Within ML-r²SCAN, Sr7Be6Ir4Au7 in P6_3mc, no. 186 is found to have a plasma energy ħω_p of 2.25 eV.
Within ML-r²SCAN, Sr2Co3AuGa4 in P-4m2 is found to have a plasma energy ħω_p of 2.26 eV.
Within ML-r²SCAN, SrPd2Sn in Pnma, no. 62 is found to have a plasma energy ħω_p of 3.40 eV.
Within ML-r²SCAN, La4Y4TaAl3Rh4 in Amm2, no. 38 is found to have a plasma energy ħω_p of 2.10 eV.
Within ML-r²SCAN, HfNbCAs in P-6m2, no. 187 is found to have a plasma energy ħω_p of 2.57 eV.
Within ML-r²SCAN, Yb5Mn2Te2 in Cmcm is found to have a plasma energy ħω_p of 0.99 eV.
LaCo in R-3m, no. 166 was studied in ML-r²SCAN+rVV10, where its plasma energy ħω_p equals 2.46 eV.
Within ML-r²SCAN, Y4Ru7Zn6 in Im-3m, no. 229 is found to have a plasma energy ħω_p of 2.89 eV.